{"formula": "ScBa3N3", "sg": "C2/m, no. 12", "xc": "ML-evGW0", "predicted energy gap [eV]": 2.05}
{"formula": "C8H4BrN2OTl", "sg": "P21/c", "xc": "ML-HSE06", "predicted energy gap [eV]": 3.09}
{"formula": "Sn6Ca2SrK6Te12", "sg": "P3, no. 143", "xc": "ML-HSE06", "predicted energy gap [eV]": 1.37}
{"formula": "Rh4ScSi2", "sg": "Pnma, no. 62", "xc": "ML-HSE06", "predicted energy gap [eV]": 0.00}
{"formula": "KBe2PH2", "sg": "Cmcm", "xc": "ML-HSE06", "predicted energy gap [eV]": 3.40}
{"formula": "Tl2VAsO6", "sg": "P41212", "xc": "ML-HSE06", "predicted energy gap [eV]": 3.63}
{"formula": "UGaTlSe6", "sg": "P-4m2, no. 115", "xc": "ML-HSE06", "predicted energy gap [eV]": 1.10}
{"formula": "AgCrNaO2F", "sg": "I4/mmm, no. 139", "xc": "ML-HSE06", "predicted energy gap [eV]": 2.68}
{"formula": "TlYW2O8", "sg": "P-3m1, no. 164", "xc": "ML-HSE06", "predicted energy gap [eV]": 5.69}
{"formula": "Pu3NaBr8", "sg": "R-3m, no. 166", "xc": "ML-HSE06", "predicted energy gap [eV]": 0.00}
{"formula": "RhLiCs2F6", "sg": "P-3m1, no. 164", "xc": "ML-HSE06", "predicted energy gap [eV]": 4.76}
{"formula": "MoTiZn2N4", "sg": "Pm, no. 6", "xc": "ML-HSE06", "predicted energy gap [eV]": 0.28}
{"formula": "N2H8Nb3S13", "sg": "P31m, no. 157", "xc": "ML-HSE06+D3", "predicted energy gap [eV]": 0.73}
{"formula": "Zn6N3Br2F", "sg": "P-3m1, no. 164", "xc": "ML-HSE06", "predicted energy gap [eV]": 2.46}
{"formula": "ZrZnGd2O6", "sg": "P2_1/c, no. 14", "xc": "ML-HSE06", "predicted energy gap [eV]": 5.68}
{"formula": "MgNiGa2B4O12", "sg": "P-1, no. 2", "xc": "ML-HSE06", "predicted energy gap [eV]": 2.03}